Estimates for ideal, clean interfaces

Crystal, Functional, Remark, Separation work [J m⁻²]
Fm-3m Ni(100) on I4/mmm Ca2ZnN2(001), ML-predicted r2SCAN+rVV10, this method failed a lab check: work of separation, 1.1
P-6m2 gallium selenide (0001)/R-3m calcium cyanamide (01-12) interface, ML-predicted r2SCAN+rVV10, -, 0.3
Pm-3m LiTl(110)/P4/nmm strontium hydride chloride (001) interface, ML-predicted r2SCAN+rVV10, this method failed a lab check: work of separation, 0.3
Im-3m Nb(111) on Pm-3m LuPd(111), ML-predicted r2SCAN+rVV10, -, 3.8
Pm-3m ruthenium aluminide (100)/P6_222 niobium digermanide (0001) interface, ML-predicted r2SCAN+rVV10, -, 5.2
R-3m Bi3Se4(0001) on R-3m CaCN2(01-12), ML-predicted r2SCAN+rVV10, this method failed a lab check: work of separation, 0.3
Pm-3m cobalt aluminide (100)/Pnma lanthanum yttrium oxide (100) interface, ML-predicted r2SCAN+rVV10, this method failed a lab check: work of separation, 2.3
Pnma lanthanum gallate (100)/Pnma yttrium fluoride (010) interface, ML-predicted r2SCAN+rVV10, -, 1.3